Formula  Symmetry  Theory  Electron effective mass m* [m_e]
Al₃SmPb₂O₈  Pn3̄m  ML-r2SCAN  0.77